Properties predicted by machine learning for possibly hypothetical materials:

Calculations on Ca₂Pt₃CuSn₄ (space group P4̄m2) with ML-r2SCAN yield a plasma frequency of 5.0 eV.

With ML-r2SCAN, we obtain for Co₁₄ZnGe (space group Cmmm) a plasma frequency of 4.9 eV.

Calculations on Ag₂CuSnTe₄ (space group I4̄2m) with ML-r2SCAN+rVV10 yield a plasma frequency of 2.8 eV.

Calculations on VRh₂Pt (space group P4/mmm) with ML-r2SCAN yield a plasma frequency of 5.3 eV.

Calculations on TiCaAl (space group Imma) with ML-r2SCAN yield a plasma frequency of 2.5 eV.

Calculations on La₅Ir₁₉P₁₂ (space group P6̄2m) with ML-r2SCAN yield a plasma frequency of 2.0 eV.

Calculations on Be2ReC (space group P63/mmc) with ML-r2SCAN yield a plasma frequency of 5.9 eV.

Calculations on Ti₄CrTe₈ (space group C2/m) with ML-r2SCAN+rVV10 yield a plasma frequency of 1.7 eV.

With ML-r2SCAN, we obtain for Cu₄H₅In (space group P4/mmm) a plasma frequency of 6.2 eV.

Calculations on Hf₁₅WC₁₆ (space group Im3̄m) with ML-r2SCAN yield a plasma frequency of 3.6 eV.

With ML-r2SCAN, we obtain for Pt4Zn3 (space group R3) a plasma frequency of 3.5 eV.

Calculations on AlPt4Ni8 (space group I4/mmm) with ML-r2SCAN yield a plasma frequency of 4.5 eV.